# Machine-learning estimates for known or invented materials (not first-principles results)

Ga₂Zn₃Ge (Cmc2₁) / ML-r2SCAN / estimated bandgap: 0.0 eV
AlTi₁₅Hf₉N₄ (P-62m) / ML-OFR2 / estimated bandgap: 0.0 eV
MnRaO₃ (P6₃/mmc) / ML-r²SCAN+U / estimated bandgap: 2.7 eV
LaMg3As3 (Pnma) / ML-r2SCAN / estimated bandgap: 0.9 eV
Ti₅ScN₄ (Pmmm) / ML-r2SCAN / estimated bandgap: 0.0 eV
Ni4C3 (P4/mmm) / ML-r2SCAN / estimated bandgap: 0.0 eV
Ti₂₁Y₄Cl₆O₁₉ (Fm-3m) / ML-r2SCAN / estimated bandgap: 0.0 eV
Sc6Co5Al7 (P63/mcm) / ML-r2SCAN / estimated bandgap: 0.0 eV
Pa₃Te₄ (R-3m) / ML-vdW-DF3-opt2 / estimated bandgap: 0.0 eV
Nb₄N (P2₁/c) / ML-r2SCAN / estimated bandgap: 0.0 eV
MgMnGa2O6 (R3) / ML-r²SCAN+U / estimated bandgap: 2.7 eV
Au₅Ca₃Sr₅Ba₅ (C2/m) / ML-r2SCAN / estimated bandgap: 0.0 eV
Ti7Ge (Cm) / ML-r2SCAN / estimated bandgap: 0.0 eV
Zr₂Mn₄SiNi₂₁Pt₄ (I4/mmm) / ML-r2SCAN / estimated bandgap: 0.0 eV
MgMoO₄·H₂O (P-1) / ML-r²SCAN+U / estimated bandgap: 4.7 eV
Ni₄SrC₂ (Cmmm) / ML-PBEsol / estimated bandgap: 0.0 eV